Estimated by a model fitted to DFT

formula  symmetry  system  functional  remark  result
2H-MoS2  P63/mmc  missing Mo atom beside a Ba_Mo substitution  ML-predicted HSE06  shallow levels aren't counted  -2/-3 level relative to the VBM 1.44 eV
monoclinic HfO2  -  Cu on Hf's site next to Si on Hf's site  ML-predicted HSE06  -  neutral-state association energy 1.08 eV
zinc-blende carborundum  -  defect pair of Si-site vanadium and C-site B  ML-predicted hybrid DFT (HSE06)  shallow levels aren't counted  ε(+/0) − E$_v$ 0.13 eV
bixbyite Y2O3  -  Si replacing an Y atom beside Ga on the Y site  ML-estimated HSE06  shallow levels aren't counted  thermodynamic charge transition level (-1/-2) from the valence band 5.1 eV
alpha-SnO  -  complex of a Si_O substitution and a tin vacancy  ML-estimated HSE06  -  binding energy (positive if they attract) (Fermi level at mid-gap) 3.7 eV
silicon  -  interstitial Mn atom adjacent to the As_Si substitutional defect  estimated HSE06  -  binding energy for As_Si(+1) + Mn_i(+1) → As_Si–Mn_i(+2) -0.3 eV
α-quartz SiO2  -  Sc substituting for Si next to an O atom at an interstitial site  estimated HSE06  -  pair binding energy at total charge +1 1.97 eV
bixbyite In2O3  -  1NN complex of substitutional Al on the In site with substitutional Ca on the In site  ML-estimated HSE06  -  binding energy in the neutral charge state 0.44 eV
θ-Al2O3  -  single Al vacancy and the Sn_Al substitutional defect side by side  ML-HSE06  -  stabilization energy of the pair in Sn_Al(+1) + v_Al(0) → Sn_Al–v_Al(+1) 0.19 eV
rock-salt MgO  -  vacancy of Mg next to interstitial Cu  ML-HSE06  shallow levels aren't counted  +2/+1 transition level relative to the CBM (downward) 6.46 eV
ceria (CeO2)  -  nearest-neighbor pair of interstitial Cr and Ge substituting for Ce  ML-HSE06  shallow levels aren't counted  position of the +1/0 level above the VBM 2.73 eV
HfZrO4  Pc  P on Hf's site next to a vacancy of O, an ordered alloy  surrogate HSE06  shallow levels aren't counted  transition level for +1/-1 relative to the VBM 4.22 eV
zinc-blende GaAs  -  one In atom in place of a host Ga atom paired with Re substituting for Ga at nearest-neighbour distance  surrogate HSE06  shallow levels aren't counted  charge transition level (+2/+1) below the conduction band minimum 1.12 eV
AlAs  -  diffusing Re interstitials carrying total charge -1, zinc-blende  ML-estimated HSE06  -  rate-limiting migration barrier 1.42 eV
Si2N2O  Cmc21  complex of a single Cu atom replacing Si and one O atom in an interstitial position at nearest-neighbour separation  ML-HSE06  -  binding energy (positive if they attract) (between neutral defects) 1.23 eV
bixbyite Sc2O3  -  Be_Sc-Mg_Sc complex  surrogate HSE06  shallow levels aren't counted  0/-2 thermodynamic level (from VBM) 1.43 eV